Machine-learning estimates, not calculations

4H-SiC (space group P63mc), interstitial Cu next to interstitial O | surrogate HSE06 hybrid DFT | E_bind (positive if bound) for neutral defects: 0.89 eV
wurtzite AlN, carbon atom occupying a nitrogen lattice site neighboring an interstitial cobalt atom | ML-estimated HSE06 hybrid DFT | E_bind (positive if bound) for C_N′ + Coᵢ• ⇌ (C_N-Coᵢ)×: 1.2 eV
alpha-quartz SiO₂ (space group P3₂21), interstitial copper atom neighboring an interstitial lithium atom | ML-predicted HSE06 hybrid DFT | E_bind (positive if bound) for Cuᵢ′ + Liᵢ• ⇌ (Cuᵢ-Liᵢ)×: 1.95 eV
HfZrO₄ (hafnium zirconium oxide) (space group Pc), carbon atom occupying a zirconium lattice site neighboring a rhenium atom occupying a hafnium lattice site, ordered alloy | surrogate HSE06 hybrid DFT | E_bind (positive if bound) for Fermi level at the host's own trapped hole's level: -0.02 eV
C-type Y₂O₃, germanium atom occupying an yttrium lattice site neighboring a lithium atom occupying an yttrium lattice site | ML-estimated HSE06 hybrid DFT | E_bind (positive if bound) for Ge_Y• + Li_Y• ⇌ (Ge_Y-Li_Y)••: 0.81 eV
beta-Si₃N₄, hafnium atom occupying a silicon lattice site neighboring a silicon-site vacancy | estimated HSE06 hybrid DFT | E_bind (positive if bound) for E_F at the CBM: -0.36 eV
wurtzite GaN, chlorine atom occupying a nitrogen lattice site neighboring a hafnium atom occupying a gallium lattice site | ML-estimated HSE06 hybrid DFT | E_bind (positive if bound) for Cl_N× + Hf_Ga• ⇌ (Cl_N-Hf_Ga)•: 0.17 eV
Si-I, antimony on a lattice site neighboring selenium on a lattice site | estimated HSE06 hybrid DFT | E_bind (positive if bound) for Sb_Si• + Se_Si× ⇌ (Sb_Si-Se_Si)•: 0.65 eV
h-BN (space group P6₃/mmc), beryllium atom occupying a boron lattice site neighboring a scandium atom occupying a boron lattice site | surrogate HSE06 hybrid DFT | E_bind (positive if bound) for neutral defects: 1.09 eV
β-Ga₂O₃ (space group C2/m), selenium atom occupying an oxygen lattice site neighboring a titanium atom occupying a gallium lattice site | estimated HSE06 hybrid DFT | E_bind (positive if bound) for neutral defects: -0.11 eV
m-HfO₂, molybdenum atom occupying a hafnium lattice site neighboring a tungsten atom occupying a hafnium lattice site | surrogate HSE06 hybrid DFT | E_bind (positive if bound) for Mo_Hf• + W_Hf•• ⇌ (Mo_Hf-W_Hf)•••: -0.27 eV
monoclinic ZrO2 (space group P21/c), Ba on Zr's site next to Hf on Zr's site | estimated HSE06 hybrid DFT | E_bind (positive if bound) for Ba_Zr× + Hf_Zr× ⇌ (Ba_Zr-Hf_Zr)×: 0.04 eV